Surrogate-model predictions

With surrogate r2SCAN+rVV10, we obtain for Pm-3m BaMoO3(100) on R-3m NaYS2(10-14) (remark: this method failed a lab check: work of separation) a work of separation of 1.87 J/m².
With surrogate r2SCAN+rVV10, we obtain for P63/mmc Os(0001) on R-3c AlF3(10-14) (remark: this method failed a lab check: work of separation) a work of separation of 0.62 J/m².
With surrogate r2SCAN+rVV10, we obtain for rhombohedral diyttrium carbide (0001) grown on rhombohedral RbErS2(0001) (remark: this method failed a lab check: work of separation) a work of separation of 0.2 J/m².
With surrogate r2SCAN+rVV10, we obtain for tetragonal iron palladium (001) grown on cubic iridium(111) a work of separation of 5.54 J/m².